Formula, Space group, Theory, Electron effective mass [electron masses]
FrCdScSe3, P21/m, ML-r²SCAN+rVV10, 1.00
Ra2IBrF2, P4mm, ML-r²SCAN+rVV10, 0.42
CsZrON, Pca21, ML-r2SCAN, 0.76
Tl2ScGaCl6, R-3, ML-r²SCAN+rVV10, 1.43